Properties predicted by machine learning for materials that may not exist.

ML-r2SCAN run on film of Zr3Ir on 3C-SiC (110) finished: interfacial energy per unit area (γ_int) = 1.2 J/m2
ML-PBEsol run on (100)-oriented LaRuAuGe2 surface [P4/nmm] finished: workfunction = 4.1 eV
ML-r2SCAN+rVV10 run on α-In2Se3 monolayer (octahedral In down) in contact with VN (100) finished: ideal work of separation (unrelaxed) = 0.8 J/m2
ML-r2SCAN+rVV10 with HSE06 band edges run on α-HfMo2O8, Nb(Hf) (remark: further charges may be stable) finished: (+/0) level relative to the valence band maximum = 3.6 eV
ML-r2SCAN+rVV10 run on WSi2N4 monolayer in contact with Pt3Sn (111) finished: ideal work of separation (unrelaxed) = 0.5 J/m2
an ML model of a dielectric-dependent hybrid + spin-orbit coupling run on Ba0.5Sr0.5Sn0.25Ge0.75O3/KxAg1−xNbO3 (x = 0.5) interface grown on SrTiO3(001) (remark: this method failed a lab check) finished: barrier height for electrons going from Ba0.5Sr0.5Sn0.25Ge0.75O3 to K0.5Ag0.5NbO3 = 0.8 eV
ML-r2SCAN run on SrBi3 [Immm], (001) surface finished: surface energy = 0.4 J/m2
ML-r2SCAN+rVV10 run on amorphous Si47Zr28Al25 oxide (remark: a learned potential made the glass) finished: E-modulus = 90 GPa
ML-r2SCAN+rVV10 run on a-Se0.56Ga0.29Ge0.15 (remark: a learned potential made the glass) finished: formation energy per atom = -0.4 eV atom⁻¹
ML-r2SCAN run on (20-1)-oriented ordered NaGa2.5In1.5 surface [C2/m] finished: workfunction = 3.6 eV
ML-r2SCAN+rVV10 run on amorphous silicon magnesium boron oxynitride (Si0.52Mg0.35B0.13O0.574N0.674) (remark: a learned potential made the glass) finished: E-modulus = 147 GPa
ML-r2SCAN run on (100)-oriented Sr8Be4Hg3Se15 surface [Pm], from the bulk band edges finished: E_vac − E_VBM = 4.9 eV
ML-HSE06 + spin-orbit coupling run on In0.25Ga0.75As0.6875Sb0.3125/Al0.0625Ga0.9375As0.0625Sb0.9375 on InP(110) (remark: this method failed a lab check) finished: barrier height for holes going from In0.25Ga0.75As0.6875Sb0.3125 to Al0.0625Ga0.9375As0.0625Sb0.9375 = -0.5 eV
ML-r2SCAN+rVV10 run on (001)-oriented Na3SiTe3 surface [P2_1/c] finished: surface energy = 0.3 J/m2
ML-r2SCAN run on amorphous Ga70Zn30 oxide (remark: a learned potential made the glass) finished: static dielectric constant ε_0 = 12
ML-r2SCAN+rVV10 with HSE06 band edges run on ZrSnS3 [Pnma], Ge(Zr), at the allowed chemical potentials that minimize its formation energy (remark: further charges may be stable) finished: formation energy (E_F = E_g/2) = 0.5 eV
ML-r2SCAN run on Ca3Cr6CoO14 [R-3] (remark: without LO-TO splitting) finished: highest Γ-point phonon frequency = 659 cm⁻¹
ML-r2SCAN run on Hg3MnS4 [P3m1], (01-11) surface finished: E_vac − E_VBM = 5.6 eV
ML-r2SCAN+rVV10 run on amorphous hafnium germanium oxynitride (Hf0.6Ge0.4O1.634N0.244) (remark: a learned potential made the glass) finished: formation energy per atom = -2.7 eV atom⁻¹
ML-r2SCAN+rVV10 run on Be3Cd4HgTe8 [Cm] finished: shear modulus = 20 GPa
ML-r2SCAN run on Ni8Be2As [Immm] finished: plasma frequency = 3.5 eV
ML-r2SCAN+rVV10 run on CsPt2Br9 [P3_112] (remark: without LO-TO splitting) finished: highest Γ-point phonon frequency = 243 cm⁻¹
ML-r2SCAN run on CdIn2SiTe4 [I-42m] finished: E_f = -0.3 eV atom⁻¹
ML-r2SCAN run on Zr2MnZn3 [R-3m] finished: estimated energy gap = 0.0 eV